ScKBr₄ in P2₁/c, #14 (temperature: 300) was studied in ML-r2SCAN, where its mean lattice thermal conductivity with one isotope of each element at 300 K by the Boltzmann equation in r2SCAN equals 0.35 W/(m K).
Within ML-r2SCAN, Gd2Ru2O7 in Fd-3m (temperature: 300) is found to have a mean lattice thermal conductivity with one isotope of each element at 300 K by the Boltzmann equation in r2SCAN of 5.4 W/(m K).
ordered Mg₀.₂₅Zn₀.₇₅Te in I-42m, #121 (at a temperature of 300 K) was studied in ML-r2SCAN+rVV10, where its isotopically pure lattice thermal conductivity equals 13.1 W/(m K).
Within ML-r2SCAN+rVV10, GaKSb₄ in Pnma, #62 (temperature: 300) is found to have a mean lattice thermal conductivity with one isotope of each element at 300 K by the Boltzmann equation in r2SCAN of 1.69 W/(m K).
Within ML-r2SCAN, Ga₂Mg₃Se₆ in C2, #5 (temperature: 300) is found to have a mean lattice thermal conductivity with one isotope of each element at 300 K by the Boltzmann equation in r2SCAN of 6.0 W/(m K).
Ni₂YbO₆ in P3, #143 (temperature: 300) was studied in ML-r2SCAN, where its mean lattice thermal conductivity with one isotope of each element at 300 K by the Boltzmann equation in r2SCAN equals 9.3 W/(m K).
Within ML-r2SCAN+U, NiGeF₆ in R-3, #148 (at a temperature of 300 K) is found to have an isotopically pure lattice thermal conductivity of 9.4 W/(m K).
Within ML-r2SCAN, SnSc₂Te₄ in P-1, #2 is found to have a mean lattice thermal conductivity with one isotope of each element at 300 K by the Boltzmann equation in r2SCAN of 1.15 W/(m K).
Within ML-r2SCAN, TiAlLa₃Te₇ in P2₁, #4 is found to have a mean lattice thermal conductivity with one isotope of each element at 300 K by the Boltzmann equation in r2SCAN of 0.77 W/(m K).
CoLiPO₄ in Cc, #9 (at a temperature of 300 K) was studied in ML-r2SCAN+U, where its isotopically pure lattice thermal conductivity equals 5.8 W/(m K).
Within ML-r2SCAN, PtMg₂Se₄ in Imma, #74 (at a temperature of 300 K) is found to have an isotopically pure lattice thermal conductivity of 8.3 W/(m K).
Within ML-r2SCAN, Mg₅PtO₁₀Sb₂ in P2₁, #4 (temperature: 300) is found to have a mean lattice thermal conductivity with one isotope of each element at 300 K by the Boltzmann equation in r2SCAN of 6.0 W/(m K).
Within ML-r2SCAN, Ba8Zr3Ta4O24 in I4/mmm (temperature: 300) is found to have a mean lattice thermal conductivity with one isotope of each element at 300 K by the Boltzmann equation in r2SCAN of 3.8 W/(m K).
ScY₂Na₃S₆ in C2/m, #12 (at a temperature of 300 K) was studied in ML-r2SCAN, where its isotopically pure lattice thermal conductivity equals 3.4 W/(m K).
Within ML-r2SCAN+U, CaFeSnP₃O₁₂ in R3c, #161 (at a temperature of 300 K) is found to have an isotopically pure lattice thermal conductivity of 1.69 W/(m K).
Within ML-r2SCAN, Fe₃GaIn₂Nd₉Se₂₁ in P6₃, #173 (at a temperature of 300 K) is found to have an isotopically pure lattice thermal conductivity of 0.62 W/(m K).
Mg₂CaAs₂ in P-3m1, #164 was studied in ML-r2SCAN+rVV10, where its mean lattice thermal conductivity with one isotope of each element at 300 K by the Boltzmann equation in r2SCAN equals 7.7 W/(m K).
MoZn₃O₆ in P1, #1 (temperature: 300) was studied in ML-r2SCAN, where its mean lattice thermal conductivity with one isotope of each element at 300 K by the Boltzmann equation in r2SCAN equals 1.70 W/(m K).
Within ML-r2SCAN, CuLaO2 in Cm is found to have a mean lattice thermal conductivity with one isotope of each element at 300 K by the Boltzmann equation in r2SCAN of 8.4 W/(m K).
Ga₃TlNaCsAs₂Se₃ in P-4m2, #115 was studied in ML-r2SCAN+rVV10, where its mean lattice thermal conductivity with one isotope of each element at 300 K by the Boltzmann equation in r2SCAN equals 1.40 W/(m K).
Within ML-r2SCAN, Sc4Al12SiC13 in R-3 (temperature: 300) is found to have a mean lattice thermal conductivity with one isotope of each element at 300 K by the Boltzmann equation in r2SCAN of 11.2 W/(m K).
SnBa₂O₄ in Pbam, #55 was studied in ML-r2SCAN, where its mean lattice thermal conductivity with one isotope of each element at 300 K by the Boltzmann equation in r2SCAN equals 4.2 W/(m K).
Within ML-r2SCAN, TiSr₄Sb₄ in P-1, #2 (temperature: 300) is found to have a mean lattice thermal conductivity with one isotope of each element at 300 K by the Boltzmann equation in r2SCAN of 1.28 W/(m K).
Li7SbSe2 in I4/mmm (at 300 K) was studied in ML-r2SCAN, where its isotopically pure lattice thermal conductivity equals 2.91 W/(m K).
Within ML-r2SCAN, ordered Ga₀.₂₅Al₀.₇₅N in Cm, #8 is found to have a mean lattice thermal conductivity with one isotope of each element at 300 K by the Boltzmann equation in r2SCAN of 154 W/(m K).
Within ML-r2SCAN+rVV10, GeSiTe₃ in P-3, #147 (temperature: 300) is found to have a mean lattice thermal conductivity with one isotope of each element at 300 K by the Boltzmann equation in r2SCAN of 0.97 W/(m K).
Within ML-r2SCAN, Er₃O₂F₅ in Pnma, #62 (at a temperature of 300 K) is found to have an isotopically pure lattice thermal conductivity of 2.56 W/(m K).
Ra3MnTi2O9 in P63mc (at 300 K) was studied in ML-r2SCAN+U, where its isotopically pure lattice thermal conductivity equals 4.8 W/(m K).
Within ML-r2SCAN, Al4Ga2AgSO8 in P1 (temperature: 300) is found to have a mean lattice thermal conductivity with one isotope of each element at 300 K by the Boltzmann equation in r2SCAN of 9.2 W/(m K).
Ga₂SiSe in I-42d, #122 was studied in ML-r2SCAN+rVV10, where its mean lattice thermal conductivity with one isotope of each element at 300 K by the Boltzmann equation in r2SCAN equals 12.2 W/(m K).
GaAgO₂ in Im-3, #204 (temperature: 300) was studied in ML-r2SCAN, where its mean lattice thermal conductivity with one isotope of each element at 300 K by the Boltzmann equation in r2SCAN equals 7.5 W/(m K).
Within ML-r2SCAN, Zn2UO5 in C2 (at 300 K) is found to have an isotopically pure lattice thermal conductivity of 2.72 W/(m K).